Surrogate-model predictions

orthorhombic SrCaSi (100) deposited on tetragonal Zr3GeO8 (103) was studied in ML-r²SCAN+rVV10, where its W_sep equals 2.23 J m⁻².

cubic Mo (110) deposited on tetragonal MgSiAs2 (110) was studied in ML-r²SCAN+rVV10 (remark: this method failed a lab check: work of separation), where its W_sep equals 2.67 J m⁻².

rhombohedral IrF3 (01-12) deposited on monoclinic InNbO4 (010) was studied in ML-r²SCAN+rVV10, where its W_sep equals 1.67 J m⁻².

Within ML-r²SCAN+rVV10, orthorhombic WP2 (010) deposited on hexagonal GaN (10-10) (remark: this method failed a lab check: work of separation) is found to have a W_sep of 2.26 J m⁻².